* ZnCdSe (43.75% Zn)/AlGaAs (43.75% Al) heterostructure, pseudomorphic on GaAs(110): ML-HSE06+SOC (remark: this method failed a lab check) valence band offset E$_v$(Zn$_{0.4375}$Cd$_{0.5625}$Se) − E$_v$(Al$_{0.4375}$Ga$_{0.5625}$As) -0.51 eV
* PtSr on amorphous Al2O3 with 2 O/nm² between them: ML-r2SCAN (remark: a learned potential made the glass) work of separation W$_{sep}$ without relaxation 2.20 J/m2
* non-crystalline MgSiAlO$_x$ (Mg:Si:Al = 73:14:13): ML-r2SCAN (remark: a learned potential made the glass) E$_{form}$ -2.89 eV per atom
* Nb$_3$Hf in contact with amorphous Al$_2$O$_3$: ML-r2SCAN (remark: a learned potential made the glass; this method failed a lab check) eWF 3.78 eV
* Fe1 Mn1 Ni2 Rh2 V2 (space group P-1, No. 2): ML-r2SCAN intraband plasma frequency 2.74 eV
* Ac-La-Pt compound Ac$_2$LaPt$_3$ (space group P-1, No. 2): ML-r2SCAN modulus of rigidity 21.8 GPa
* magnesium manganese tungsten nitride (Mg$_2$MnWN$_4$) (space group P6$_3$/mmc, No. 194): ML-r2SCAN intraband plasma frequency 1.37 eV
* amorphous Fe35Zr33Al32 oxide: ML-r2SCAN (remark: a learned potential made the glass) ε(0) 15.9
* Rh3Ti on amorphous HfO2: ML-r2SCAN (remark: a learned potential made the glass; this method failed a lab check) eWF 4.39 eV
* C$_5$H$_9$AcN$_2$O$_8$ (space group C222$_1$, No. 20): ML-r2SCAN+rVV10 CBM effective mass 6.7 m0
* RePb in contact with amorphous HfSiO$_4$, with 7 O/nm² at the interface: ML-r2SCAN (remark: a learned potential made the glass) work of separation W$_{sep}$ without relaxation 1.22 J/m2
* InGaAs$_2$ channel with an amorphous Ti$_{0.9}$Y$_{0.1}$O$_{1.95}$ dielectric: ML-r2SCAN with hybrid band edges (remark: a learned potential made the glass; this method failed a lab check) conduction band offset (CBO, Ti$_{0.9}$Y$_{0.1}$O$_{1.95}$ relative to InGaAs$_2$) 1.50 eV
* strontium manganese fluoride (SrMn$_2$F$_6$) (space group P-31m, No. 162): ML-r2SCAN+U and HSE06 total (electronic + ionic) dielectric constant 7.2
* Al2 Ge1 Se1(001) surface (space group I-42d, No. 122), from the bulk band edges: ML-HSE06 VBM depth below vacuum 5.77 eV
* neodymium vanadium oxide (Nd$_3$VO$_7$) (space group P2$_1$/c, No. 14), temperature: 300: ML-r2SCAN isotopically pure average lattice thermal conductivity at room temperature (r2SCAN, BTE) 2.06 W/mK
* P in hcp Co at 600 K: ML-r2SCAN ΔG$_{seg}$ (bulk → GB) -0.79 eV
* monolayer GeS contacted by Ni(111): ML-r2SCAN+rVV10 ideal work of separation (unrelaxed) 2.14 J/m2
* Ag2 S4 Si1 Zn1 (space group Pmn2$_1$, No. 31), F substitutional on S, optimal growth conditions for forming the defect: ML-r2SCAN with HSE06 band edges (remark: further charges may be stable) formation energy with the Fermi level at midgap 1.36 eV
* B$_6$P(10-11) (R-3m)/ZnP$_2$(001) (P4$_3$2$_1$2) heterojunction: ML-r2SCAN+rVV10 with HSE06 band edges valence band offset E$_v$(B$_6$P) − E$_v$(ZnP$_2$) -0.40 eV
* ZrIn3CoP4 (space group Fmmm), Co migration by the interstitial mechanism, path: the easiest: ML-r2SCAN on a learned potential's paths migration barrier 1.06 eV
* Zn3Al on amorphous HfO2: ML-r2SCAN (remark: a learned potential made the glass) work of separation W$_{sep}$ without relaxation 1.41 J/m2
* InP channel with an amorphous In$_2$O$_3$ dielectric: ML-r2SCAN with hybrid band edges (remark: a learned potential made the glass; this method failed a lab check) conduction band offset (CBO, In$_2$O$_3$ relative to InP) -0.82 eV
* WN(0001) (P-6m2) on top of YF$_3$(101) (Pnma): ML-r2SCAN+rVV10 with HSE06 band edges (remark: this method failed a lab check) n-type Schottky barrier height 3.46 eV
* DyCuAg (space group P-62m): ML-r2SCAN electrical resistivity at 300 K 31.8 micro-ohm cm
* La1 O5 Si1 Y1 (space group P2$_1$/c, No. 14): ML-HSE06 predicted band gap 6.45 eV
* YTaO4 (space group C2/c), W on Ta's site: ML-r2SCAN with HSE06 band edges (remark: further charges may be stable) (+/0) level relative to the valence band maximum 3.88 eV
* lanthanum silver zinc arsenide (La$_3$Ag$_4$Zn$_2$As$_6$) (space group P31m, No. 157), (0001)-oriented surface: ML-r2SCAN γ$_{surf}$ 0.53 J/m2
* B1 Ba2 Eu1 O5 (space group I4/mcm, No. 140): ML-HSE06 formation energy per atom -2.88 eV per atom
* SrZrO3/SrSnO3 on BiAl0.25Sc0.75O3(001): an ML model of a dielectric-dependent hybrid+SOC (remark: this method failed a lab check) conduction band offset E$_c$(SrSnO$_3$) − E$_c$(SrZrO$_3$) -1.61 eV
* cesium scandium chromium sulfide (Cs$_2$ScCrS$_4$) (space group P2/m, No. 10): ML-r2SCAN formation energy per atom -1.60 eV per atom
* KIn3Sr4Ir4Ta4O24 (space group P-43m), neutral O vacancy, O-rich: ML-r2SCAN defect formation enthalpy ΔH$_f$ 4.06 eV
* SrMoO$_4$(001) (scheelite structure) covered by Ir(111): ML-r2SCAN+rVV10 (remark: this method failed a lab check) interfacial cleavage energy 0.78 J/m2